Learned estimates of DFT results for known or invented materials (not calculations):

Crystal; Symmetry; Case; Functional; Remark; Result
RbCa2Br5; I4/mcm, tetragonal; -; ML-r²SCAN+rVV10; -; CBM effective mass 0.58 m0
interface of MgS0.75Se0.0625Te0.1875 with CdTe grown on Zn0.125Cd0.875Se(001); -; -; ML-HSE06 + SOC; this method failed a lab check; conduction-band edge of CdTe above that of MgS0.75Se0.0625Te0.1875 -0.51 eV
a-SiO2/a-HfO2 interface with Al–Pb oxide interlayer (cation ratio 75:25); -; -; ML-r2SCAN; "a learned potential made the glass; this method failed a lab check; the HfO2 is largely crystalline"; threshold voltage shift -0.209 V
ScFe3C; Pm-3m, cubic; neutral v_C, carbon chemical potential at its upper limit; ML-r2SCAN; -; formation energy E_f 0.62 eV
Pt3BiP2; Cmcm, orthorhombic; -; ML-PBEsol; -; modulus of rigidity (G) 39.8 GPa
Cr6Pd3S4O8; Fd-3m; (210) surface; ML-r2SCAN; -; specific surface energy 1.08 J/m2
amorphous Ge0.8Si0.2O1.22N0.52/GaN; -; -; ML-r²SCAN with hybrid band edges; "a learned potential made the glass; this method failed a lab check"; CBO (barrier for electrons) 1.07 eV
Fr9Rb3Mo4W2O24; P-3m1, trigonal; -; ML-HSE06; -; predicted E_gap 4.86 eV
amorphous Sb18Ge14Si20Te48; -; -; ML-r2SCAN; a learned potential made the glass; ε(0) 21.1
interface of ZnSe with AlAs0.625P0.375 grown on GaAs(110); -; -; ML-HSE06 + SOC; this method failed a lab check; valence-band edge of ZnSe above that of AlAs0.625P0.375 -0.39 eV
amorphous Mo40Hf32Ta28 oxide; -; -; ML-r2SCAN; a learned potential made the glass; ε(0) 15.0
interface of Si0.96875Sn0.03125 with Al0.1875Ga0.8125P0.5625Sb0.4375 grown on Ge(110); -; -; ML-HSE06 + SOC; this method failed a lab check; valence-band edge of Si0.96875Sn0.03125 above that of Al0.1875Ga0.8125P0.5625Sb0.4375 -0.25 eV
crystalline Ga3W in contact with amorphous ZrO2; -; -; ML-r2SCAN; a learned potential made the glass; unrelaxed interfacial separation energy per unit area 1.08 J/m2
Ba0.5Sr0.5Zr0.25Sn0.75O3/Sr0.5Pb0.5TiO3 on NdGaO3(001); -; -; an ML model of a dielectric-dependent hybrid + SOC; this method failed a lab check; conduction-band edge of Sr0.5Pb0.5TiO3 above that of Ba0.5Sr0.5Zr0.25Sn0.75O3 -1.27 eV
Pt2B3(10-13) surface; P63/mmc, hexagonal; -; ML-r2SCAN; -; work function φ 5.07 eV
amorphous La68Sr32 oxide; -; -; ML-r²SCAN+rVV10; a learned potential made the glass; density (d) 5.58 g/cm3
amorphous In50As35Sn15 oxide; -; -; ML-r2SCAN; a learned potential made the glass; ε(0) 13.3
Sr2CaSi2O7(101) surface; P-421m, tetragonal; -; ML-r2SCAN; -; VBM depth below vacuum 5.29 eV
film of cubic PbF2(110) on cubic Yb(100); -; -; ML-r²SCAN+rVV10; this method failed a lab check; interfacial work of separation 2.97 J/m2
Sr2HgGe3(PO4)6; C2/m, monoclinic; -; ML-r²SCAN+U and HSE06; -; electronic contribution to the dielectric constant 2.82
tetragonal Ir3Si(110) contact to cubic BaS(100); -; -; ML-r²SCAN+rVV10 with HSE06 band edges; this method failed a lab check; Φ_Bn 0.80 eV
interface of In0.875Al0.125As0.3125P0.6875 with In0.3125Al0.6875As grown on GaSb(110); -; -; ML-HSE06 + SOC; this method failed a lab check; valence-band edge of In0.875Al0.125As0.3125P0.6875 above that of In0.3125Al0.6875As -0.08 eV
Cu2(HSbO3)F2; Pnma; -; ML-r²SCAN+U and HSE06; -; electronic contribution to the dielectric constant 3.30
Ba8TaIn6O20; Cc, monoclinic; -; ML-r²SCAN+rVV10; without LO-TO splitting; ω_max(Γ) 745 cm-1
interface of Ca0.5Pb0.5ZrO3 with BaSnO3 grown on SrTiO3(001); -; -; an ML model of a dielectric-dependent hybrid + SOC; this method failed a lab check; conduction-band edge of BaSnO3 above that of Ca0.5Pb0.5ZrO3 -2.36 eV
amorphous Ta69Ni23Al8 oxide; -; -; ML-r²SCAN+rVV10; a learned potential made the glass; density (d) 7.19 g/cm3
Ge(SeO3)2; P-3; Co on Ge's site; ML-HSE06; further charges may be stable; (0/−) CTL above the VBM 1.31 eV
Ti9Ag2Ir12Pt; Cm, monoclinic; -; ML-r2SCAN; -; bulk modulus B_0 240 GPa
tetragonal Cu2ZnGeS4(001) grown on hexagonal BaAgP(10-12); -; -; ML-r²SCAN+rVV10 with HSE06 band edges; -; valence-band edge of Cu2ZnGeS4 above that of BaAgP -1.15 eV
Si–Al–O–N glass (32.6 at.% Si, 5.8 at.% Al, 37 at.% O and 24.6 at.% N); -; -; ML-r²SCAN+rVV10; a learned potential made the glass; Young modulus 147 GPa
Ag(100)–ML MoSi2N4 interface; -; -; ML-r²SCAN+rVV10; -; unrelaxed separation energy per unit area 0.43 J/m2
amorphous Si52Na41Ba7 oxide; -; -; ML-r²SCAN+rVV10; a learned potential made the glass; Young modulus 50.3 GPa